compound & symmetry & theory & work function Φ [eV] \\
\hline
trigonal GdAl2Si2 (10-13) surface & P-3m1 & ML-DFT (r2SCAN) & 4.14 \\